Machine-learning estimates, not calculations

Ru (0001)/WO2 (100); ML-estimated r2SCAN+rVV10 (remark: this method has passed no lab check, and failed one on pairs that react); work of interfacial separation per unit area 2.36 J/m^2
P4/mmm CoPt(100) on I41/amd Sn(101); ML-estimated r2SCAN+rVV10; interface separation energy 3.07 J/m^2
Fm-3m Co2FeAl(110) on I-42d CdGeAs2(100); ML-estimated r2SCAN+rVV10 (remark: this method failed a lab check: work of separation); interface separation energy 2.37 J/m^2
Fdd2 Au2O3 (100) on a Fm-3m PbS (111) substrate; ML-estimated r2SCAN+rVV10; interface separation energy 1.24 J/m^2
Pm-3n Nb3Ge (111) on a P63/mmc Ti (0001) substrate; ML-estimated r2SCAN+rVV10; interface separation energy 4.05 J/m^2
P-31c Ti6O(0001) on Im-3m V(110); ML-estimated r2SCAN+rVV10; interface separation energy 4.98 J/m^2
Au (001)/YSi (010); ML-estimated r2SCAN+rVV10 (remark: this method has passed no lab check, and failed one on pairs that react); work of interfacial separation per unit area 2.6 J/m^2
Fm-3m Ca (110) on a P63/mcm Hf5Al3N (10-10) substrate; ML-estimated r2SCAN+rVV10; interface separation energy 1.82 J/m^2
P63/mmc Zr (10-11) on a P42/mnm MoO2 (101) substrate; ML-estimated r2SCAN+rVV10; interface separation energy 4.25 J/m^2
P-6m2 WC (10-10) on a Pm-3m NdHg (110) substrate; ML-estimated r2SCAN+rVV10; interface separation energy 2.84 J/m^2
P63/mmc CuAlO2 (10-10) on a P4mm BaTiO3 (100) substrate; ML-estimated r2SCAN+rVV10; interface separation energy 1.03 J/m^2
Pm-3n W (110) on a Fm-3m LaS (100) substrate; ML-estimated r2SCAN+rVV10; interface separation energy 2.2 J/m^2